# ML estimates for possibly hypothetical materials

[ML-r2SCAN meta-GGA] Lu3SiSe2 (P-3m1, No. 164): formation energy per atom = -1.6 eV per atom
[ML-r2SCAN meta-GGA] amorphous B38Ni35Ti27 (remark: a learned potential made the glass): formation energy relative to the pure elements = -0.4 eV per atom
[ML-r2SCAN meta-GGA] Ta10Ga6Zn (P-31m), (0001) surface: surface formation energy = 2.3 J/m2
[ML-r²SCAN with HSE06's shift] amorphous Si56Au24Ge20 oxide (remark: a learned potential made the glass; this method failed a lab check): predicted Eg (Tauc) = 4.4 eV
[ML-r2SCAN meta-GGA] Y8Ge4S3 (C2/m, No. 12): intrinsic resistivity at 300 K = 66 uOhm cm
[ML-HSE06+SOC] In0.5625Ga0.4375P0.375Sb0.625/AlSb on GaP(001) (remark: this method failed a lab check): ΔEv (In0.5625Ga0.4375P0.375Sb0.625 relative to AlSb) = 0.2 eV
[ML-HSE06 hybrid DFT] ZnNi2O5 (Pmmn, No. 59): predicted band-gap energy = 1.0 eV
[ML-r²SCAN+rVV10] RaNbCoAs2F18 (P-1), (10-1) surface: E_vac − E_VBM = 7.5 eV
[ML-r²SCAN with hybrid band edges] amorphous Ga0.6Zr0.4O1.24N0.31/4H-SiC insulator-semiconductor interface (remark: a learned potential made the glass; this method failed a lab check): conduction band offset (CBO, Ga0.6Zr0.4O1.24N0.31 minus 4H-SiC) = -0.2 eV
[an ML model of a dielectric-dependent hybrid+SOC] K0.5Na0.5Ta0.75Nb0.25O3/SrZrO3 on BiInO3(001) (remark: this method failed a lab check): ΔEc (SrZrO3 relative to K0.5Na0.5Ta0.75Nb0.25O3) = 2.0 eV
[ML-r2SCAN meta-GGA] amorphous SiO2/HfO2 with an oxide layer of 75% Ho and 25% Mg (remark: a learned potential made the glass; this method failed a lab check; the HfO2 is largely crystalline): Vt shift = -0.35 V
[an ML model of a dielectric-dependent hybrid+SOC] β-Al0.25In0.25Ga1.5O3/β-Al0.5In0.5GaO3 heterostructure (substrate: β-In0.5Ga1.5O3(−201)) (remark: this method failed a lab check): ΔEv (β-Al0.25In0.25Ga1.5O3 relative to β-Al0.5In0.5GaO3) = -0.2 eV